These calculated values have been blurred a little, so none is exact.

If approximate DFT-HSE06 is used for Ca on Al's site next to interstitial Cu in alpha-Al2O3 (R-3c) (remark: the host may rearrange around Ca_Al–Cu_i(-2)), the resulting metastable (−/2−) double acceptor level below the conduction band is 1.53 eV.
[approximate DFT-HSE06] The (0/2−) transition level below the conduction band for a H–Sc defect pair (H_i–Sc_Hf) in monoclinic hafnium oxide is about 1.48 eV.
System: vacancy-mediated Ga diffusion on the Ta sublattice in rock-salt tantalum carbide (Fm-3m, No. 225) (remark: The lowest form has the vacancy as far from the guest as the definition allows, so they may repel, and be kept together only by the definition); functional: approximate DFT-r2SCAN; energy of the highest saddle point for an impurity jump: about 0.78 eV.
The approximate DFT-HSE06 functional places the E_bind for Ge_C× + S_C• -> (Ge_C–S_C)• (isolated defects minus complex) for a S–Ge defect pair (S_C–Ge_C) in carbon (C) (Fd-3m, No. 227) at -0.27 eV.
Result for a W–Al defect pair (W_Hf–Al_Zr) in ordered Hf0.5Zr0.5O2 (Pc, No. 7, ordered alloy structure), approximate DFT-HSE06 level, E_bind for neutral defects (isolated defects minus complex): about 3.00 eV.
For Cr_i migration in zinc-blende boron nitride (F-43m, No. 216, q = +2, unpaired electrons: 2), approximate DFT-HSE06 gives the migration barrier in all three dimensions as about 2.2 eV.
We report the approximate HSE06 with spin–orbit coupling valence band discontinuity ΔEv (positive if higher in In0.4375Ga0.5625P) for the interface of InGaP (43.75% In) with In0.5625Ga0.4375As0.125P0.875, pseudomorphic on GaAs(001) as about -0.29 eV.
In the case of a Te–Sb defect pair (Te_Si–Sb_Si) in diamond cubic silicon (Fd-3m, No. 227), the lowest energy found at a separation of 3.85 Å relative to the nearest-neighbor pair (charge state +3) from approximate DFT-r2SCAN is -0.48 eV.
The valence band discontinuity ΔEv (positive if higher in BaTiO3) obtained with approximate r2SCAN+rVV10 with HSE06 band edges for tetragonal BaTiO3(100) on a BiS2(10-1) substrate is -1.89 eV.
Note that the approximate DFT-r2SCAN E(impurity in Ge) − E(impurity in Si) for the Ge/Si(001) heterostructure with an interfacial Ge or Si atom replaced by Al (2D concentration of 1.69×10¹⁴ atoms per cm²) is -0.74 eV.
The short answer is that the approximate DFT-HSE06 metastable (2−/3−) triple acceptor level below the conduction band for a Ge–Al defect pair (Ge_Y–Al_Y) in bixbyite yttrium oxide (remark: some electrons of Al_Y–Ge_Y(-3) may be the host's own) is 0.40 eV.
Estimated work of separation for Cu(001) on HfC(001) (rock salt structure) (approximate r2SCAN+rVV10): 2.5 J m-2.
In this work, the diffusional activation energy for vacancy-mediated Ta diffusion on the Cu sublattice in fcc copper (Fm-3m, No. 225) at the approximate DFT-r2SCAN level is 2.10 eV.
